Estimated by a model fitted to DFT

Sc diffusing interstitially in AlN (space group P6_3mc) (wurtzite, q = +3) was studied in estimated HSE06, where its migration barrier equals 1.75 eV.